According to ML-r2SCAN with HSE06 band edges, a missing O atom (v(O)) in sulphur trioxide (SO3) (space group R-3c, #167) (remark: further charges may be stable) has a charge-state transition level (+/0) referenced to the VBM of 1.97 eV.
At the ML-r²SCAN level, the (001) surface of PdZr2Ag4Bi2 (space group I4/mmm) shows a work function of 4.16 eV.
According to ML-r²SCAN, NbCdCuO4 (space group Cmcm, #63) has an εs of 15.4.
At the ML-r²SCAN level, Pt8AgInPa2Ca2Ba2 (space group P4/mmm, #123) shows a ΔHf of -0.89 eV atom⁻¹.
According to ML-r²SCAN, the (111) surface of Nd(OH)2Br (space group P21/m) (from the bulk band edges) (remark: 4f levels left out) has an E_vac − E_VBM of 6.52 eV.
At the ML-r2SCAN+rVV10 level, Ba2P (space group P6_3/mmc, #194) (remark: without LO-TO splitting) shows a highest optical phonon frequency at Γ of 199 cm⁻¹.
According to ML-HSE, Cr5O12 (space group Pbcn, #60) has a high-frequency dielectric constant of 4.68.
At the ML-r²SCAN level, Ni2Tl3Na(20-21) surface (space group P6/mmm, #191) shows a surface energy σ of 0.50 J m-2.
At the ML-HSE level, VRb3O3S (space group P2_1/m, #11) shows a high-frequency dielectric constant of 2.83.
According to ML-r²SCAN, a single sulfur impurity atom in arsenic (As) (space group P6/mmm, #191) has an E_sol relative to the pure solute element of 0.03 eV.
According to ML-HSE, NbScBiO6 (space group P4_2nm, #102) has a predicted energy gap of 0.00 eV.
According to ML-r2SCANh, ZnNa2Si3O8 (space group P2_1, #4) has a high-frequency dielectric constant of 2.39.